La0.16Ca0.84B6 is characterized by a room-temperature ML-estimated work function Φ of 3.07 eV. Hf2C3 is characterized by a room-temperature ML-estimated work function Φ of 4.29 eV.